Estimates, from a fitted model

compound | ML-estimated band gap energy [electronvolts]
Sn0.96B0.04O2 | 3.89
Tm4TiS4O4 | 0.97
CdErBrO2 [#11] | 3.83
SiGeN2O | 4.98
Lu2SeO5 | 4.74
AuBaRbCl6 [#163] | 2.48
Si0.95B0.05 | 0.92
RbGdTe2O6 | 3.62
Ba5(Al2Se5)2 | 3.00
Gd2Co0.05Fe0.95SO6 | 2.48
Pb0.72Sr0.28Se | 1.04
Sn0.7Al0.3O2 | 4.24
Nb3Sr2KO10 | 3.36
CsInSnS4 | 2.77
YV2CeSe8 | 0.62
Bi2O1.3S1.7 | 1.07
Cd0.2SSr0.8 | 3.38
WS1.92Se0.08 | 2.04
LiGa0.49In0.51Te2 | 1.81
La1.7Gd0.3O3 | 5.40
Ga4P6Se18 | 2.08
Hg5Hf4O13 | 3.15
SnSm2O5 [#55] | 4.42
BaS0.9Se0.1 | 3.55
V2K4S11 | 1.80
MgSrSi | 0.57
K2NaO2 | 2.83
BiNb2TmO8 | 3.44
Mo0.3W0.7O2 | 0.87
In0.53Ga0.37B0.063Al0.037As | 0.86
Zn5.99Mn0.01O5Cl2 | 3.63
CsNa8Co21O36 | 1.33